Estimates for ideal, clean interfaces

Formula; Method; Remark; Ideal work of separation [J/m2]
RuGa₂(010) (Fddd) covered by NbIr(101) (P4/mmm); ML-r²SCAN+rVV10; this method failed a lab check: work of separation; 3.8
GaN(0001)A (P6₃mc) covered by GaS(0001) (P6₃/mmc); ML-r²SCAN+rVV10; -; 0.8
K₂O(111) (Fm3̄m) covered by Ti₃AlC₂(0001) (P6₃/mmc); ML-r²SCAN+rVV10; this method failed a lab check: work of separation; 0.5
NaN₃(112̄0) (R3̄m) covered by KMgF₃(110) (Pm3̄m); ML-r²SCAN+rVV10; -; 0.7
Fm-3m LaS(100) on Fm-3m ScSe(100); ML-r²SCAN+rVV10; -; 0.7
P-3m1 PtSe2(0001) on P213 RhSi(111); ML-r²SCAN+rVV10; -; 1.8
P63/mmc Tm(0001) on Imma BaAg2(121); ML-r²SCAN+rVV10; -; 1.8
YScO₃(001) (Pnma) covered by AlP(110) (F4̄3m); ML-r²SCAN+rVV10; -; 2.2
PdCoO₂(0001) (R3̄m) covered by MnAs(101̄0) (P6₃/mmc); ML-r²SCAN+rVV10; -; 3.2
MoSi₂(101) (I4/mmm) covered by YGa₂(101̄1) (P6/mmm); ML-r²SCAN+rVV10; -; 2.4
Mo₂B(101) (I4/mcm) covered by MoO₂(101̄) (P2₁/c); ML-r²SCAN+rVV10; -; 2.9
F-43m BeS(110) on R3m GeTe(11-20); ML-r²SCAN+rVV10; -; 0.3